# ML estimates for possibly hypothetical materials

Zn₂SiS₄ (I-4) by ML-r2SCAN => enthalpy of formation -0.8 eV atom⁻¹
La₄Ni₃Au (Pmm2) by ML-r2SCAN => enthalpy of formation -0.4 eV atom⁻¹
Li₂MnTiSe₄ (P2/m) by ML-r2SCAN => enthalpy of formation -1.2 eV atom⁻¹
RuIrSb4Ge6O6F26 (P1) by ML-r2SCAN+rVV10 => enthalpy of formation -2.1 eV atom⁻¹
SrIrPb₂ (Cmcm) by ML-r2SCAN => enthalpy of formation -0.4 eV atom⁻¹
Ca₅TiSn₄(AlO₃)₁₀ (P-1) by ML-r2SCAN => enthalpy of formation -3.0 eV atom⁻¹
Ho₂AlSi₂ (Immm) by ML-PBEsol => enthalpy of formation -0.8 eV atom⁻¹
Ti6Pt5Ga (P-1) by ML-r2SCAN => enthalpy of formation -0.9 eV atom⁻¹
Ca3CoSn (Fmmm) by ML-r2SCAN => enthalpy of formation -0.3 eV atom⁻¹
KTlP₃C₄N (I4₁/a) by ML-r2SCAN => enthalpy of formation 0.1 eV atom⁻¹
YCu₂C₄ (Cmcm) by ML-PBEsol => enthalpy of formation 0.0 eV atom⁻¹
Zr₅Rh (P-62m) by ML-r2SCAN => enthalpy of formation -0.2 eV atom⁻¹